Learned estimates of DFT results for known or invented materials:

compound & space group & system & method & remark & result \\
\hline
amorphous Bi55Ta45 oxide & - & - & ML-r2SCAN with HSE06's shift & a learned potential made the glass; this method failed a lab check & estimated optical band gap (Tauc) 3.9 eV \\
Zr3GaSi2Ni8 & P63/mcm & - & ML-r²SCAN & - & E_f -0.6 eV per atom \\
VCd3Bi2Ir2O8 & P-6m2 & (20-21) surface & ML-r²SCAN & - & work function Φ 4.2 eV \\
thorium nickel boride Th2NiB10 & Pbam & - & ML-r²SCAN & - & estimated band gap Eg 0.0 eV \\